GaNiLa in Pnma
functional: ML-r2SCAN
DOS at the Fermi level: 0.450 per eV per atom

La4CoRh in C2/c
functional: ML-r2SCAN
DOS at the Fermi level: 0.81 per eV per atom

PbNi2Hf in P4/mmm
functional: ML-r2SCAN
DOS at the Fermi level: 0.517 per eV per atom

Ca2Pd3AuNi4 in P-4m2
functional: ML-r2SCAN
DOS at the Fermi level: 0.684 per eV per atom

In3Mn4Fe in Pmmm
functional: ML-r2SCAN
DOS at the Fermi level: 0.507 per eV per atom

CaAu3Al2 in Pnma
functional: ML-r2SCAN
DOS at the Fermi level: 0.348 per eV per atom

GaMn2Au3 in P4/mmm
functional: ML-r2SCAN
DOS at the Fermi level: 0.326 per eV per atom

LaCo5 in F-43m
functional: ML-r2SCAN
DOS at the Fermi level: 1.00 per eV per atom

W2Nb3Ta2 in C2/m
functional: ML-r2SCAN
DOS at the Fermi level: 1.00 per eV per atom

Ti2EuGe2 in I4/mmm
functional: ML-r2SCAN
DOS at the Fermi level: 0.619 per eV per atom

Zr3SbN in Cmcm
functional: ML-r2SCAN
DOS at the Fermi level: 0.394 per eV per atom

Pd5LaTe in P4/mmm
functional: ML-r2SCAN
DOS at the Fermi level: 0.488 per eV per atom

Al6RhSi2 in P-62m
functional: ML-r2SCAN
DOS at the Fermi level: 0.188 per eV per atom

Sr5SiPt6 in Immm
functional: ML-r2SCAN
DOS at the Fermi level: 0.326 per eV per atom

Ag8Nb in I4/mmm
functional: ML-r2SCAN
DOS at the Fermi level: 0.434 per eV per atom

Ag2Pt7Y3 in R-3m
functional: ML-r2SCAN
DOS at the Fermi level: 0.581 per eV per atom